* Al₃CCaN₃OSi (space group R3m, no. 160): ML-r2SCAN ε_inf 4.60
* MgInAsSe (space group R3m): ML-r2SCAN optical dielectric constant calculated with r2SCAN 7.29
* Cd₃HgS₄Te₂Zn₂ (space group P2₁/m, no. 11): ML-r2SCAN and r2SCAN+rVV10 ε_inf 6.98
* CdK₂N₆O₁₂Sn (space group R32, no. 155): ML-r2SCAN+U and HSE06 ε_inf 2.61
* CoCsF₆Hg (space group C2/c, no. 15): ML-HSE06 ε_inf 2.40
* Au₂GeSe₃ (space group Cmc2₁, no. 36): ML-r2SCAN and r2SCAN+rVV10 ε_inf 8.8
* Ac₃CuGeLu₂S₁₁ (space group C2/m, no. 12): ML-HSE06 ε_inf 6.76
* AlFeFr₆H₁₂ (space group I4̄, no. 82): ML-r2SCAN ε_inf 3.32
* HfMgN₂ (space group R3̄m, no. 166): ML-r2SCAN ε_inf 7.11
* Cs₂O₄Pd₃ (space group Fmmm, no. 69): ML-HSE06 ε_inf 4.42
* BaCaSb₂Sr (space group Cmc2₁, no. 36): ML-r2SCAN and r2SCAN+rVV10 ε_inf 8.1
* GeMnO₅Pr (space group P1̄, no. 2): ML-HSE06 ε_inf 4.07
* Hf₂O₅S₂Y₂ (space group I4/mmm, no. 139): ML-r2SCAN optical dielectric constant calculated with r2SCAN 4.75
* cadmium metaborate (CdB₂O₄) (space group P4₂/mbc, no. 135): ML-r2SCAN optical dielectric constant calculated with r2SCAN 3.39
* calcium indate (CaIn₂O₄) (space group Fd3̄m, no. 227): ML-r2SCAN+U and HSE06 ε_inf 3.50
* F₈Np₃O₈Rb₄Ta (space group P2/c, no. 13): ML-HSE06, on the structure from r2SCANh ε_∞ (HSE06) 2.79
* Al₂AsBe₃PSSe₂ (space group Pc, no. 7): ML-r2SCAN optical dielectric constant calculated with r2SCAN 6.19
* O₃TaTl (space group R3̄, no. 148): ML-r2SCAN optical dielectric constant calculated with r2SCAN 4.49
* F₃Li₃Ni₃O₁₂SSe₂ (space group P2₁/c, no. 14): ML-r2SCAN+U and HSE06 ε_inf 2.78
* BaYSiBSe6 (space group P21): ML-HSE06 ε_inf 5.71
* GaLiO₄Zn₂ (space group Pmn2₁, no. 31): ML-r2SCAN ε_inf 3.60
* O₁₂Sc₅Y₃ (space group I2₁2₁2₁, no. 24): ML-HSE06 ε_inf 3.75
* FeO₆SmZn₃ (space group R3m, no. 160): ML-HSE06 ε_inf 4.05
* Bi₃LaO₆ (space group P4/n, no. 85): ML-r2SCAN ε_inf 4.98